# Estimates from a network trained on simulations for possibly hypothetical materials (not first-principles results)

a-W62Y38 by ML-DFT-r2SCAN (remark: a learned potential made the glass) -> formation energy 0.44 eV/atom
non-crystalline Si0.7Ge0.18Y0.12O1.459N0.32 by ML-r²SCAN+rVV10 (remark: a learned potential made the glass) -> formation energy -2.47 eV/atom
amorphous Zn61As20Mg19 oxide by ML-r²SCAN+rVV10 (remark: a learned potential made the glass) -> formation energy -1.86 eV/atom
non-crystalline Si0.67Te0.22Y0.11O1.055N0.593 by ML-r²SCAN+rVV10 (remark: a learned potential made the glass) -> formation energy -2.04 eV/atom
amorphous Se66Bi34 oxide by ML-r²SCAN+rVV10 (remark: a learned potential made the glass) -> formation energy -1.21 eV/atom
non-crystalline 66.7SiO2·16La2O3·13.3Y2O3·4Al2O3 by ML-r²SCAN+rVV10 (remark: a learned potential made the glass) -> formation energy -3.40 eV/atom
non-crystalline 78.5ZrO2·7.5Bi2O3·14WO3 by ML-r²SCAN+rVV10 (remark: a learned potential made the glass) -> formation energy -3.15 eV/atom
amorphous Fe61P27Si12 by ML-DFT-r2SCAN (remark: a learned potential made the glass) -> formation energy -0.14 eV/atom
amorphous In58Sn27Cr15 oxide by ML-r²SCAN+rVV10 (remark: a learned potential made the glass) -> formation energy -1.91 eV/atom
non-crystalline 63.9SrO·33TiO2·3.1Y2O3 by ML-r²SCAN+rVV10 (remark: a learned potential made the glass) -> formation energy -3.32 eV/atom
non-crystalline In36Ga29As13Te22 by ML-r²SCAN+rVV10 (remark: a learned potential made the glass) -> formation energy -0.16 eV/atom
non-crystalline 49.3In2O3·31.3MgO·13.4WO3·6SnO2 by ML-r²SCAN+rVV10 (remark: a learned potential made the glass) -> formation energy -2.04 eV/atom